| Formula | Symmetry | System | Method | Remark | Result |
|---|---|---|---|---|---|
| LiDyP₄O₁₂ | C2/c | T = 300 K | ML-r2SCAN | - | isotopically pure lattice thermal conductivity 3.02 W/(m K) |
| La₃ScO₆ | Ia3̄ | interstitial hydrogen atom | ML-r²SCAN with HSE06 band edges | further charges may be stable | transition level above valence band (+1/0) 3.14 eV |
| ThTi₅SbAs₂ | P3̄c1 | (0001) surface plane | ML-r²SCAN+rVV10 | - | work function 3.44 eV |
| VPd₃ | P4̄2₁m | - | ML-r2SCAN | without LO-TO splitting | highest zone-center phonon frequency 227 cm-1 |
| K₃LiZnLaSbAs₂ | Ibam | - | ML-r²SCAN+rVV10 | - | estimated band gap 0.94 eV |
| YLaO₄ | C2/c | (1 1 0) surface plane, from the bulk band edges | ML-r2SCAN | - | ionization energy 4.55 eV |
| Si(100) contacted by Fe₃Si, with segregated In | - | - | ML-r²SCAN with HSE06 band edges | this method failed a lab check | electron barrier 0.50 eV |
| LuAuZn2 | Cmcm | - | ML-r2SCAN | without LO-TO splitting | highest zone-center phonon frequency 183 cm-1 |
| Si₀.₈₂Y₀.₁₁Mg₀.₀₇O₁.₈₈ glass | - | - | ML-r2SCAN | a learned potential made the glass | formation energy -3.00 eV/atom |
| Cr₂Ge₃O₉ | C2/c | - | ML-r2SCAN | - | bulk modulus 237 GPa |
| ZrTiSnO₆ | P4₂nm | missing oxygen atom, in the growth environment that most promotes this defect | ML-r²SCAN with HSE06 band edges | further charges may be stable | formation energy with Fermi level in mid gap 0.14 eV |
| BaAlSeSF | I4̄2d | - | ML-r²SCAN+rVV10 | - | formation energy -2.42 eV/atom |
| Ta₅Nb₄₂In₇Si₁₁ | Amm2 | - | ML-r2SCAN | - | estimated band gap 0.00 eV |
| Zn3O2Te | P1 | - | ML-r²SCAN+rVV10 | - | bulk modulus 92 GPa |
| Fm-3m KI(100) on R-3c Ba3W2O9(01-12) | - | - | ML-r²SCAN+rVV10 with HSE06 band edges | - | valence offset (film less substrate) 1.21 eV |
| Fm-3m Co2MnSi(110) on P63/mmc Ru(10-10), fit 4 | - | - | ML-r²SCAN+rVV10 | this method failed a lab check | work of separation 4.90 J/m² |
| Ga₄GeO₈ | C2/m | substitutional chromium impurity at the gallium site | ML-r²SCAN with HSE06 band edges | further charges may be stable | transition level above valence band (+1/0) 1.68 eV |
| Zr₁₂Te₄PSe | Cm | - | ML-r2SCAN | - | formation energy -0.86 eV/atom |
| FeVO₄ | P1 | - | ML-HSE06 | - | electronic permittivity 5.08 |
| amorphous Zn₀.₉Zr₀.₁O₁.₁/4H-SiC interface | - | - | ML-r²SCAN with hybrid band edges | a learned potential made the glass; this method failed a lab check | electron barrier -1.63 eV |
| Cu3HfO5 | C2/m | - | ML-r2SCAN | - | estimated band gap 0.51 eV |
| CdGa4HgB4O14 | Pna21 | (210) surface | ML-r2SCAN | - | ionization energy 6.86 eV |
| Zr₆VBi₂Mo₉ | P2/m | - | ML-r2SCAN | - | plasma frequency 3.16 eV |
| TaFe₃B₄ | Pmm2 | (0 0 1) surface plane | ML-r2SCAN | - | surface energy 2.46 J/m2 |
| TeAs₃Se₃S₂ | P3 | - | ML-r2SCAN | without LO-TO splitting | highest zone-center phonon frequency 367 cm-1 |
| V₂NiGa₃ | P3m1 | - | ML-r2SCAN | - | shear modulus 73 GPa |
| two-layer Nb₃GeO₆ slab | - | - | ML-r²SCAN+rVV10 | this method failed a lab check | work of separation 0.374 J/m² |
| amorphous Sb48Al44Y8 oxynitride with 33% N | - | - | ML-r2SCAN | a learned potential made the glass | formation energy -1.85 eV/atom |
| face-centered cubic Mg | - | single copper impurity atom | ML-r2SCAN | - | heat of solution from its element 0.32 eV |
| Al₅C₃N | P6₃mc | C_N–N_C double antisite, charge: 0 | ML-r2SCAN | - | energy to exchange two nearby atoms -0.87 eV |
| amorphous Al₂O₃ with a Cr₃Ti metal gate | - | - | ML-r2SCAN | a learned potential made the glass; this method failed a lab check | effective work function 3.87 eV |
| Cs2GaP2 | Cmcm | - | ML-r²SCAN+rVV10 | - | formation energy -0.58 eV/atom |